However they are worded, all statements below give machine-learned estimates of the named method's results, not calculations or measurements. Some random noise has been added.

If ML-r²SCAN is used for the In_Si substitutional defect sitting between the VSi₂ film and the SiGe(001) surface (remark: an idealized interface), the resulting interface segregation energy (lowest-energy interface site minus semiconductor bulk site) is -1.00 eV.
For a single Mo interstitial where Rh (fcc) meets Ge(110) (remark: an idealized interface), the segregation energy (energy change on moving the dopant from inside the semiconductor to its most stable interface site) expected from ML-r²SCAN is -1.9 eV.
ML-r²SCAN segregation energy (minimum dopant energy over interface sites minus its energy within the semiconductor) for substitutional B at the boundary between Si(110) and a film of Mo (remark: an idealized interface): -0.5 eV.
Within ML-r²SCAN, the best-site segregation energy (interface minus semiconductor interior) for substitutional In on the Ge site at the interface that Ge(111) forms with Ru₂Si (remark: an idealized interface) comes to -0.9 eV.
For reference, the ML-r²SCAN segregation energy (final minus initial energy as the dopant leaves the semiconductor interior for the best interface site) for Se at a site normally held by Si located at the Si(111)/PdH boundary (remark: an idealized interface) is -1.8 eV.
For an interstitial vanadium atom at the interface that SiGe(110) forms with ScGe (CrB type) (remark: an idealized interface), the ML-r²SCAN dopant segregation energy (positive if the dopant prefers the semiconductor interior to every interface site) is -1.8 eV.
In the ML-r²SCAN description of an interstitial Pt atom at the plane of contact between ScSb and Ge(001) (remark: an idealized interface), the solute segregation energy (energy with the dopant at its preferred interface site less that with it in the semiconductor) is about -2.58 eV.
The segregation energy (negative when the best interface site is more stable than a site inside the semiconductor) obtained with ML-r²SCAN for an interface between Ni₂Ge and Si(110) containing the Ge-on-Si substitution (remark: an idealized interface) is 0.2 eV.
According to ML-r²SCAN, the segregation energy (final minus initial energy as the dopant leaves the semiconductor interior for the best interface site) for one Ni atom in an interstitial position at the interface between Rh₂P (relaxed from COD 1539071) and SiGe(110) (remark: an idealized interface) equals -1.8 eV.
The segregation energy per dopant atom obtained with ML-r²SCAN for a substitutional Bi atom where Nb₃Ga₂ meets Si(110) (remark: an idealized interface) is about -1.4 eV.
